Approximate values from a learned model for known or invented materials

Formula & Space group & Case & Method & Remark & Result \\
\hline
Ra2PaN3 & Cmme & - & ML-DFT (r2SCAN) & - & predicted bandgap energy 0.85 eV \\
β-AlIn0.25Ga0.75O3/β-Ga2O3 on β-Al0.75In0.5Ga0.75O3(−201) & - & - & an ML model of a dielectric-dependent hybrid+SOC & this method failed a lab check & conduction band step from β-AlIn0.25Ga0.75O3 to β-Ga2O3 -0.65 eV \\
AgCaBa4 & No. 123 & (110) facet & ML-DFT (r2SCAN) & - & E_vac − E_F 2.43 eV \\
Ga2S3 & No. 169 & substitutional Se impurity at the S site & ML-hybrid DFT (HSE06) & further charges may be stable & (0/−1) defect level above the top of the valence band 2.81 eV \\
TiPb3O4 & No. 62 & - & ML-r2SCAN+U & - & shear modulus 13.9 GPa \\
MgSe–GaAs0.25Sb0.75 heterointerface grown on GaSb(001) & - & - & ML-HSE06+SOC & this method failed a lab check & conduction band step from MgSe to GaAs0.25Sb0.75 -0.58 eV \\
Fd-3m YNi2(111) on Pm-3m Sr3BiN(110), fit 2 & - & - & ML-r2SCAN+rVV10 with HSE06 band edges & this method failed a lab check & E_c − E_F at the interface 0.26 eV \\
Ti2Cu3TlSe5 & No. 39 & - & ML-DD-RSH-CAM with spin-orbit coupling & - & predicted bandgap energy 1.58 eV \\
BaLi2Se2 & No. 164 & - & ML-r2SCAN+rVV10 & - & B_0 36.6 GPa \\
CoBPO & No. 26 & - & ML-r2SCAN+U & without LO-TO splitting & highest optical phonon frequency at Γ 967 cm-1 \\
amorphous Ge14In10Se76 & - & - & ML-r2SCAN with HSE06's shift & a learned potential made the glass; this method failed a lab check & predicted Tauc gap 1.54 eV \\
Rh8CoZn3O16 & No. 115 & - & ML-r2SCAN+U & - & hole effective mass 5.2 mₑ \\
CeTaV2S6 & P6322 & temperature: 300 & ML-DFT (r2SCAN) & - & κ_L (avg., isotopically pure, 300 K, r2SCAN-BTE) 6.1 W m⁻¹ K⁻¹ \\
Zr8Ge7MoO32 & No. 82 & neutral vacancy on the Mo sublattice, molybdenum chemical potential at its upper limit & ML-DFT (r2SCAN) & - & formation enthalpy 6.44 eV \\
MnLa8Si2 & C2/m & - & ML-DFT (r2SCAN) & - & ħω_p 1.80 eV \\
Fe(100)–single-layer Bi2Se3 interface & - & - & ML-r2SCAN+rVV10 & - & W_ad (unrelaxed) 4.03 J/m2 \\
Ti4In4CN7 & No. 111 & - & ML-DFT (r2SCAN) & - & B_0 168 GPa \\
amorphous Hf44Al33Si23 oxide & - & - & ML-r2SCAN+rVV10 & a learned potential made the glass & Young's modulus E 126 GPa \\
InGaN2(100) [wurtzite (11-20)] deposited on ZrRh3(100), coincidence cell 2 & - & - & ML-r2SCAN+rVV10 & this method failed a lab check & work of separation 3.55 J/m2 \\
InVHfN & No. 186 & (21-30) facet & ML-DFT (r2SCAN) & - & specific surface energy 1.67 J/m2 \\
LaGaO3–La0.5Y0.5ScO3 heterointerface grown on CaZr0.75Ti0.25O3(001) & - & - & an ML model of a dielectric-dependent hybrid+SOC & this method failed a lab check & conduction band step from LaGaO3 to La0.5Y0.5ScO3 0.80 eV \\
Ga2ZnAg & No. 15 & (100) facet & ML-RPBE & - & RPBE ΔE_ads(*S) -0.48 eV \\
ThHoSi2 & No. 11 & (010) facet & ML-DFT (r2SCAN) & - & E_vac − E_F 3.11 eV \\
Pb2BaF6 & No. 71 & - & ML-r2SCAN+U & - & hole effective mass 3.7 mₑ \\